BrNbO8Pb2Se2 in P2_1, Br-on-O antisite defect by ML-DD-RSH-CAM (remark: further charges may be stable) => transition level ε(-/0) measured from the VBM 3.3 eV
B6O18Sr7Zr in R-3, Fe-for-Zr substitution by ML-r2SCAN with HSE06 band edges (remark: further charges may be stable) => transition level ε(-/0) measured from the VBM 1.7 eV
palladium selenite in P2_1/m, O-site vacancy by ML-hybrid DFT (HSE06) (remark: further charges may be stable) => transition level ε(-/0) measured from the VBM 2.4 eV
Er3GaNiS7 in P6_3, N-for-S substitution by ML-r2SCAN+rVV10 with HSE06 band edges (remark: further charges may be stable; 4f levels left out) => transition level ε(-/0) measured from the VBM 0.6 eV
O5S2Tb2Ti2 in I4/mmm, Mg-for-Tb substitution by ML-DD-RSH-CAM (remark: further charges may be stable; 4f levels left out) => transition level ε(-/0) measured from the VBM 0.2 eV
SrZnPF in P4/nmm, Li on Zn's site by ML-hybrid DFT (HSE06) (remark: further charges may be stable) => transition level ε(-/0) measured from the VBM 0.0 eV
Hg2O5Re in P2_1/c, N-for-O substitution by ML-hybrid DFT (HSE06) (remark: further charges may be stable) => transition level ε(-/0) measured from the VBM 1.3 eV
MgMoO4 in I41/a, interstitial H by ML-hybrid DFT (HSE06) (remark: further charges may be stable) => transition level ε(-/0) measured from the VBM 4.5 eV
AsSr in P-62m, Se-for-As substitution by ML-hybrid DFT (HSE06) (remark: further charges may be stable) => transition level ε(-/0) measured from the VBM 0.2 eV
Cu3O9Se2 in P2_1/m, vanadium-for-Cu substitution by ML-r2SCAN with HSE06 band edges (remark: further charges may be stable) => transition level ε(-/0) measured from the VBM 2.9 eV
GeMg2Se4 in Pnma, Ge-on-Se antisite defect by ML-DD-RSH-CAM (remark: further charges may be stable) => transition level ε(-/0) measured from the VBM 2.3 eV
Ag2CdS3SeSn in Cm, Ga-for-Sn substitution by ML-hybrid DFT (HSE06) (remark: further charges may be stable) => transition level ε(-/0) measured from the VBM 0.1 eV
Ba6N4P4Sb4Sr10Ti in P6_3/mmc, Sr-site vacancy by ML-r2SCAN+rVV10 with HSE06 band edges (remark: further charges may be stable) => transition level ε(-/0) measured from the VBM 0.1 eV
Ba3O4Sr in Cmmm, K-for-Ba substitution by ML-r2SCAN with HSE06 band edges (remark: further charges may be stable) => transition level ε(-/0) measured from the VBM 0.4 eV
Ca2HgS4Zn in I-4, S-site vacancy by ML-DD-RSH-CAM (remark: further charges may be stable) => transition level ε(-/0) measured from the VBM 3.4 eV
BaPdTeO6 in P312, F on O's site by ML-r2SCAN with HSE06 band edges (remark: further charges may be stable) => transition level ε(-/0) measured from the VBM 2.9 eV
N2O3Zr3 in Cm, Cr-for-Zr substitution by ML-r2SCAN with HSE06 band edges (remark: further charges may be stable) => transition level ε(-/0) measured from the VBM 1.6 eV
AsBe2P3Si2 in C2, N-for-P substitution by ML-hybrid DFT (HSE06) (remark: further charges may be stable) => transition level ε(-/0) measured from the VBM 1.9 eV
HgS4Zn3 in P-43m, S-on-Zn antisite defect by ML-r2SCAN with HSE06 band edges (remark: further charges may be stable) => transition level ε(-/0) measured from the VBM 1.7 eV
Mg2P4SiSn in I-4, C-for-P substitution by ML-DD-RSH-CAM (remark: further charges may be stable) => transition level ε(-/0) measured from the VBM 0.5 eV
BeIn2Po4 in I-4, Be-site vacancy by ML-hybrid DFT (HSE06) (remark: further charges may be stable) => transition level ε(-/0) measured from the VBM 0.1 eV
Ca2SnS4 in Cmcm, Sn vacancy by ML-hybrid DFT (HSE06) (remark: further charges may be stable) => transition level ε(-/0) measured from the VBM 2.0 eV
S6SiZn4 in Cc, S-on-Si antisite defect by ML-r2SCAN+rVV10 with HSE06 band edges (remark: further charges may be stable) => transition level ε(-/0) measured from the VBM 1.9 eV
O7Ra3Zr2 in I4/mmm, K-for-Ra substitution by ML-r2SCAN with HSE06 band edges (remark: further charges may be stable) => transition level ε(-/0) measured from the VBM 0.7 eV
Cu2CdHfSe2S2 in C2, Ba on Hf's site by ML-hybrid DFT (HSE06) (remark: further charges may be stable) => transition level ε(-/0) measured from the VBM 0.4 eV
SnS2 in R-3m, As on Sn's site by ML-DD-RSH-CAM (remark: further charges may be stable) => transition level ε(-/0) measured from the VBM 2.0 eV
Ga7InN8 in Cm, Ga-on-N antisite defect by ML-DD-RSH-CAM (remark: further charges may be stable) => transition level ε(-/0) measured from the VBM 2.7 eV
HfO6Sr2Ti in P4mm, Ti-on-Hf antisite defect by ML-r2SCAN with HSE06 band edges (remark: further charges may be stable) => transition level ε(-/0) measured from the VBM 3.8 eV
P4Si3 in P-43m, Al-for-Si substitution by ML-DD-RSH-CAM (remark: further charges may be stable) => transition level ε(-/0) measured from the VBM 0.1 eV
Lu3CuSiSe7 in P63, Cu on Si's site by ML-hybrid DFT (HSE06) (remark: further charges may be stable) => transition level ε(-/0) measured from the VBM 0.3 eV
S3SeSi2 in Cm, P-for-Si substitution by ML-r2SCAN+rVV10 with HSE06 band edges (remark: further charges may be stable) => transition level ε(-/0) measured from the VBM 2.2 eV
gallium phosphide in F-43m, interstitial P by ML-hybrid DFT (HSE06) (remark: further charges may be stable) => transition level ε(-/0) measured from the VBM 1.3 eV